Within ML-r2SCAN+rVV10, Y3Tl2Sn3Hg5Te11 (#1) is found to have an estimated Eg of 0.00 eV. La2CoTi3O10 (#119) was studied in ML-r2SCAN+U, where its estimated Eg equals 2.10 eV.